Calculated results with some random noise added

crystal, space group, system, method, remark, result
theta-alumina, -, Mg(Al)-H(i) pair, approximate HSE06, -, binding energy (positive if they attract) (between neutral defects) 6 eV
zinc-blende indium phosphide, F-43m, Be(In)-H(i) pair, approximate HSE06, -, binding energy (positive if they attract) (Fermi level at the valence band's top) 0.68 eV
beta-gallium oxide, C2/m, Fe(Ga)-Ge(Ga) pair, approximate HSE06, -, binding energy (positive if they attract) (between neutral defects) 0.8 eV
HfO2, Pca21, Sc on Hf's site next to Sc on Hf's site, approximate HSE06, -, binding energy (positive if they attract) (Sc_Hf(0) + Sc_Hf(0) → Sc_Hf–Sc_Hf(0)) 1.31 eV
wurtzite gallium nitride, -, Sc(Ga)-N(i) pair, approximate HSE06, -, binding energy (positive if they attract) (between neutral defects) 0.51 eV
2H-aluminum nitride, -, Zr(Al)-H(i) pair, approximate HSE06, -, binding energy (positive if they attract) (Zr_Al(+1) + H_i(-1) → Zr_Al–H_i(0)) 1.11 eV
diamond cubic silicon, Fd-3m, Ga(Si)-Ga(Si) pair, approximate HSE06, -, binding energy (positive if they attract) (between neutral defects) 1.13 eV
4H-silicon carbide, P6_3mc, H(i)-N(i) pair, approximate HSE06, N_i can rearrange into a lower defect, binding energy (positive if they attract) (Fermi level at the valence band's top) 1.08 eV